## LiRa<sub>2</sub>PO<sub>2</sub>N<sub>2</sub> [No. 36]
ML-r2SCAN+U+rVV10 and HSE06 results
absolute infrared intensity of the most intense band: 1305 km/mol

## Ba<sub>3</sub>Y<sub>2</sub>CdAsF<sub>11</sub> [No. 5]
ML-r2SCAN+rVV10 results
density ρ: 5.18 g/cm³

## orthorhombic KClO<sub>4</sub>
ML-r2SCAN shifted to the HSE06 gap results
direct contribution to the absorption coefficient at 589 nm: 0.0 per μm

## Hf<sub>6</sub>C<sub>5</sub> [No. 43]
ML-r2SCAN meta-GGA results
real part of the dielectric function at 633 nm: 6.4